Estimated by a model fitted to DFT

formula  theory  remark  work of interfacial separation [J/m²]
rhombohedral B$_{13}$C$_2$(0001)/tetragonal TiSb$_2$(112)  ML-r²SCAN+rVV10  -  2.96
cubic ZrB$_{12}$(100)/orthorhombic Pd$_7$Se$_4$(100)  ML-r²SCAN+rVV10  -  3.09
MAX-phase Zr$_2$InN(0001)/trigonal Co$_2$AlSi$_2$(0001)  ML-r²SCAN+rVV10  -  4.21
cubic SrTiO$_3$(110)/cubic KZnF$_3$(100)  ML-r²SCAN+rVV10  -  1.07
cuprite Cu$_2$O(110)/SnSe(100) [Pnma]  ML-r²SCAN+rVV10  -  1.16
P4/mmm CoPt(001) on Im-3m Na(110)  ML-r²SCAN+rVV10  -  1.89
hexagonal Co(0001)/cubic LaSn$_3$(111)  ML-r²SCAN+rVV10  -  2.81
cubic MgAg(100)/cubic Li$_3$Sb(111)  ML-r²SCAN+rVV10  this method failed a lab check: work of separation  1.05
orthorhombic Ag$_2$SO$_4$(001)/orthorhombic LaYO$_3$(110)  ML-r²SCAN+rVV10  -  1.45
I4mm BaSrTi2O6(100) [perovskite (110)] on F-43m YNiBi(110)  ML-r²SCAN+rVV10  -  1.63
tetragonal K$_2$PdCl$_4$(001)/monoclinic BiVO$_4$(010)  ML-r²SCAN+rVV10  -  0.25
cubic HfN(100)/cubic AuZn(100)  ML-r²SCAN+rVV10  -  2.43